Estimates, from a fitted model

Columns: ML-estimated E_g^dir [eV]; ML-estimated low-frequency dielectric constant; ML-estimated volume per atom [Å³/atom]
Mg3PN: 2.17, 19.9, 14.61
Fe2S2.75Te0.25 (No. 12): 0.79, 18.9, 17.11
Cu3O: 1.43, 11.8, 12.55
La0.36Bi1.64S3 (C2/m): 1.32, 71, 25.4
GeS0.87Se0.13: 1.55, 20.6, 21.0
LiBr0.09Cl0.91: 8.14, 11.7, 17.62
Ga5SiTe5: 1.49, 14.9, 28.4
CsCdI3: 3.35, 8.6, 42.2
La0.33Bi1.67S3: 1.32, 72, 25.2
Yb2Sr3S5H2: 1.48, 13.1, 21.6
Mo0.96La0.04S2: 1.66, 13.0, 18.01
GeO0.4Se0.6: 1.64, 16.5, 21.5
Cd2Os0.8Ru1.2O7: 0.33, 20.4, 11.91
BaFeO4Pr (No. 19): 2.86, 23.2, 14.98
Al2NiSe4: 1.39, 9.9, 22.0
SmB3N4: 4.08, 13.2, 9.94
ScCa3AsN2: 1.73, 22.8, 18.90
BiP2SN3Cl10 (No. 62): 3.37, 7.5, 26.1
GeLi3.9Na0.1O4: 6.30, 7.0, 9.98
Ba3TiO5: 3.91, 21.2, 17.48
Mn2Al0.6Ga1.4S5: 2.29, 11.8, 19.78
Sr3AsN (Pm-3m): 1.17, 31.1, 26.1
LaN0.705Sb0.235: 0.47, 38.3, 23.1
IrSn3P3: 1.08, 25.0, 20.6